Likewise, ytterbium gallium silicide (YbGaSi) possesses an ML-estimated coefficient of thermal expansion of 15.7 10⁻⁶/K.
Mg4O5Pt6 features an ML-estimated coefficient of linear thermal expansion of 10 ppm/K.
We take the ML-estimated linear thermal expansion coefficient of strontium manganese molybdenum oxide (Sr₄MnMo₂O₁₂) to be 11.7 ×10⁻⁶ K⁻¹.